Task: estimate the ML-HSE06 result for potassium magnesium hydride (P6₃/mmc, hexagonal).
Answer: reflectance below the gap 0.081

Q: What does ML-r2SCAN give for La4As2Se2S (C2/m)?
A: The reflectance below the gap is 0.253.

Q: What does ML-r2SCAN and r2SCAN+rVV10 give for Sn₃Mg₅Li₈Te₁₅ (P2₁2₁2, orthorhombic)?
A: The reflectance below the gap is 0.178.

Q: What does ML-r2SCAN give for Sr3La4Y2O12 (Cmcm)?
A: The reflectance below the gap is 0.106.